{"formula": "amorphous N38O10Si52 (density 2.184 g/cm³)", "xc": "ML-r²SCAN+rVV10", "remark": "a learned potential made the glass", "ΔE_form [eV atom⁻¹]": -0.96}
{"formula": "iridium in molybdenum at 800 K", "xc": "ML-r2SCAN", "GB segregation free energy [eV]": -1.25}
{"formula": "Dy3PmP4", "sg": "Cmmm", "xc": "ML-r2SCAN", "bulk modulus [GPa]": 90}
{"formula": "amorphous S2Se63Sr2Te33", "xc": "ML-r²SCAN+D3", "remark": "a learned potential made the glass", "estimated band gap E_g excluding band-tail states [eV]": 1.15}
{"formula": "YIrN2", "sg": "R-3m", "xc": "ML-r2SCAN", "optical dielectric constant": 12.3}
{"formula": "CuNi2Si2O7·H2O", "sg": "Aea2", "xc": "ML-r2SCAN", "effective mass of holes [m₀]": 8.1}
{"formula": "Lu6Ag2WS13O4", "sg": "R-3", "case": "neutral W monovacancy (V_W), at the W-rich extreme", "xc": "ML-r2SCAN", "formation energy E_f [eV]": 5.70}
{"formula": "K2PtSiTe4", "sg": "I4/mcm", "xc": "ML-r²SCAN+rVV10", "effective mass of holes [m₀]": 1.07}
{"formula": "amorphous Zr0.72W0.2Sn0.08O2.2", "xc": "ML-r²SCAN with HSE06's shift", "remark": "a learned potential made the glass; this method failed a lab check", "estimated band gap energy by the Tauc method [eV]": 4.20}
{"formula": "Ni3Si on CdS(0001)", "xc": "ML-r2SCAN", "specific interface energy γ_i [J/m²]": 1.19}
{"formula": "Mg5Zn3Ge2Te10", "sg": "Pm", "case": "temperature: 300", "xc": "ML-r²SCAN+rVV10", "isotope-pure κ_ph at T = 300 K, averaged over directions (BTE, r2SCAN) [W m-1 K-1]": 2.40}
{"formula": "KLiTe", "sg": "Pnma", "xc": "ML-r2SCAN", "electronic contribution to the dielectric constant from r2SCAN": 4.22}
{"formula": "Mo on c-BN(001)", "xc": "ML-r2SCAN", "specific interface energy γ_i [J/m²]": 4.08}
{"formula": "TaO2F", "sg": "P-6m2", "xc": "ML-r²SCAN0", "static dielectric constant κ": 24.6}
{"formula": "YBO2Se", "sg": "Cmc21", "case": "Zr on Y's site, in the growth that favours it most", "xc": "ML-r²SCAN with HSE06 band edges", "remark": "further charges may be stable", "formation energy ΔE_f with the Fermi level at the center of the bandgap [eV]": 0.87}
{"formula": "Cu4Ta2O9", "sg": "P2_1/c", "case": "(001) surface plane", "xc": "ML-r2SCAN", "ionisation energy [eV]": 6.24}